Surrogate-model predictions

surrogate HSE run on m-HfO2, defect pair of a beryllium interstitial defect and a fluorine-for-oxygen substitution finished: binding energy Eb (energy cost of separating the pair) for Fermi energy at mid-gap = -0.45 eV
ML-HSE run on 4H-SiC in P63mc, defect pair of a nitrogen-for-carbon substitution and an aluminum-for-silicon substitution finished: binding energy Eb (energy cost of separating the pair) for neutral pair from neutral constituents = 3.94 eV
surrogate HSE run on corundum (Al2O3), defect pair of a lithium interstitial defect and a hydrogen interstitial defect (remark: shallow levels aren't counted) finished: (2+/0) thermodynamic transition level above the valence band edge = 4.89 eV